Within ML-r2SCAN+rVV10 with HSE06 band edges, Fm-3m Cu(100) on Pnma LaScO3(100) (remark: this method failed a lab check) is found to have a hole barrier of 3.67 eV. an Ag(111) [Fm-3m]/Si2N2O(010) [Cmc2_1] stack was studied in ML-r2SCAN+rVV10 with HSE06 band edges (remark: this method failed a lab check), where its hole barrier equals 2.30 eV.